Machine-learning estimates, not calculations

formula	symmetry	case	theory	result
4H-SiC	P63mc	Au_C-Ti_C complex	estimated HSE06	complex binding energy, Au_C(0) + Ti_C(0) → Au_C–Ti_C(0) 0.87 eV
alpha-Ge	-	one Zn atom in place of a host Ge atom immediately neighbouring S substituting for Ge	estimated HSE06	energy gain upon S_Ge(+2) + Zn_Ge(-2) → S_Ge–Zn_Ge(0) 1.73 eV
α-SnO	-	Na_Sn-Cl_i complex	ML-predicted HSE06	binding energy (attraction positive) for Na_Sn(-1) + Cl_i(+1) → Na_Sn–Cl_i(0) 0.82 eV
hafnon (HfSiO4)	-	As_O-Fe_Si complex	ML-estimated HSE06	energy gain upon As_O(+2) + Fe_Si(-1) → As_O–Fe_Si(+1) 2.98 eV
α-Al2O3	-	Cu_Al substitution paired with a Sb atom occupying an Al site	estimated HSE06	fixed-charge binding energy for Cu_Al(0) + Sb_Al(+2) → Cu_Al–Sb_Al(+2) 0.44 eV
zinc-blende CdTe	-	complex of fluorine on the tellurium site and a lithium atom at an interstitial site	surrogate HSE06	binding energy for all-neutral constituents 0.79 eV
monoclinic HfO2	-	nearest-neighbor pair of manganese substituting for hafnium and a lanthanum atom occupying a hafnium site	ML-predicted HSE06	charge-conserving binding energy for La_Hf(-1) + Mn_Hf(-1) → La_Hf–Mn_Hf(-2) 0.24 eV
zinc-blende ZnS	-	nearest-neighbour configuration of Ga substituting for Zn and the Nb_Zn substitutional defect	ML-HSE06	binding energy (positive if they attract) (Ga_Zn(+1) + Nb_Zn(+1) → Ga_Zn–Nb_Zn(+2)) -0.3 eV
w-AlN	-	nearest-neighbour configuration of an extra H atom between lattice sites and one W atom in place of a host Al atom	ML-estimated HSE06	reaction energy gain for W_Al(+1) + H_i(-1) → W_Al–H_i(0) 1.45 eV
wurtzite ZnO	P63mc	Li on Zn's site next to interstitial N	ML-predicted HSE06	pair binding energy at total charge +2 1.93 eV
InGaZnO4	P2/m	Sn_Ga substitution beside manganese in place of one zinc atom, an ordered alloy	ML-predicted HSE06	complex binding energy for total charge +1 0 eV
bixbyite In2O3	-	Fe atom at an interstitial site beside Br replacing an O atom	ML-estimated HSE06	binding energy for all-neutral constituents 0.08 eV
h-BN	-	vanadium interstitial complexed with a vacant B site	ML-estimated HSE	binding energy Eb (positive = bound) for EF at the VBM 4.22 eV
zinc-blende GaAs	F-43m	Sn substituting for Ga paired with the W-on-Ga substitution at nearest-neighbour distance	estimated HSE06	defect-pair binding energy for Sn_Ga(+1) + W_Ga(+1) → Sn_Ga–W_Ga(+2) -0.17 eV
wurtzite GaN	-	C on N's site next to interstitial Ni	estimated HSE06	binding energy of the pair in charge state +1 1.8 eV
rutile GeO2	-	Ag atom occupying a Ge site next to a H interstitial	ML-estimated HSE06	defect-pair binding energy for Ag_Ge(0) + H_i(+1) → Ag_Ge–H_i(+1) 0.68 eV
MgO	Fm-3m	Br substituting for O next to Li on the Mg site	estimated HSE06	binding energy (positive if they attract) (Fermi level at the conduction band's bottom) 0.79 eV
low quartz (SiO2)	-	Al_Si-Se_O pair	estimated HSE06	complex binding energy for total charge +2 3.24 eV
hexagonal La2O3	-	complex of titanium on the lanthanum site and the oxygen vacancy	estimated HSE06	reaction energy gain for Ti_La(0) + v_O(+1) → Ti_La–v_O(+1) 0.33 eV
β-Ga2O3	C2/m	Be_Ga-Na_Ga complex	ML-estimated HSE06	complex binding energy for total charge -2 0.35 eV
zinc-blende ZnTe	-	Y occupying one Zn site as a nearest neighbour of the La-on-Zn substitution	estimated HSE06	binding energy (positive if they attract) (between neutral defects) 0.57 eV
2H-MoS2	P63/mmc	Na at a Mo site beside a Ba atom occupying a Mo site	ML-HSE06	pair binding energy (Ba_Mo(0) + Na_Mo(-1) → Ba_Mo–Na_Mo(-1)) 2.11 eV
tetragonal SrTiO3	-	F in place of one O atom beside substitutional As on the O sublattice	ML-predicted HSE06	binding energy (positive if they attract) (As_O(+1) + F_O(+1) → As_O–F_O(+2)) 0.09 eV
rutile SnO2	-	Si substituting for Sn next to Si substituting for Sn	estimated HSE06	charge-neutral pair binding energy 0.27 eV